{"formula": "YCo2Zn", "sg": "Pnma, #62", "xc": "ML-r²SCAN", "interband ε2 (1 eV)": 38.2}
{"formula": "TaMgAu3", "sg": "Cmcm, #63", "xc": "ML-r²SCAN", "daylight through a 10 nm film [%]": 23.9}
{"formula": "Co3Se4 (tricobalt tetraselenide)", "sg": "R-3, #148", "xc": "ML-r²SCAN", "longitudinal sound speed [km/s]": 4.34}
{"formula": "Cu2Rh9Bi", "sg": "P4/mmm, #123", "xc": "ML-r²SCAN", "density [g/cm³]": 12.3}
{"formula": "Zr6GaPt", "sg": "Pm-3, #200", "xc": "ML-r²SCAN", "Poisson ratio": 0.341}
{"formula": "Rb2GeO3", "sg": "P21/c, #14", "xc": "ML-r²SCAN", "birefringence": 0.034}
{"formula": "Sc2MnPt", "sg": "P4/mmm", "case": "(001) surface", "xc": "ML-r²SCAN", "tensile surface stress averaged over directions [N/m]": 1.01}
{"formula": "MgCdTe2", "sg": "P3m1, #156", "xc": "ML-r2SCAN+rVV10", "Debye temperature [K]": 171}